Machine-learning estimates, not calculations

crystal & theory & remark & result \\
\hline
Ti(0001) coating on pseudobrookite-structured Ta$_{3}$N$_{5}$(110) & ML-r2SCAN+rVV10 & this method failed its lab check & reversible work per unit area to separate the interface into two free surfaces 4.1 J m⁻² \\
film of HfGe$_{2}$(010) on Ru(10-11) & ML-r2SCAN+rVV10 & - & work per unit area to separate the interface into two free surfaces 4.5 J m⁻² \\
film of NdGa$_{2}$(10-11) on V$_{3}$Si(111) & ML-r2SCAN+rVV10 & - & work per unit area to separate the interface into two free surfaces 3.3 J m⁻² \\
Ga(010) coating on Sn-terminated 211 MAX-structured Zr$_{2}$SnC(0001) & ML-r2SCAN+rVV10 & this method has passed no lab check, and failed one on pairs that react & reversible work per unit area to separate the interface into two free surfaces 1.9 J m⁻² \\
film of Hf$_{3}$Ge$_{2}$(111) on TiIr$_{3}$(110) & ML-r2SCAN+rVV10 & - & work per unit area to separate the interface into two free surfaces 5.2 J m⁻² \\
Ni(001) on ReB2(10−10) (rhenium diboride structure) & ML-r2SCAN+rVV10 & this method has passed no lab check, and failed one on pairs that react & reversible work per unit area to separate the interface into two free surfaces 5.2 J m⁻² \\
film of RhTe(10-10) on Mo$_{3}$Al$_{2}$C(110) & ML-r2SCAN+rVV10 & - & work per unit area to separate the interface into two free surfaces 2.5 J m⁻² \\
film of Ag$_{2}$BaSnS$_{4}$(001) on t-HfO$_{2}$(001) & ML-r2SCAN+rVV10 & - & work per unit area to separate the interface into two free surfaces 0.6 J m⁻² \\